CoPtPd2Si2 (space group Ibam)
functional: ML-r2SCAN
R(550 nm): 49.2 %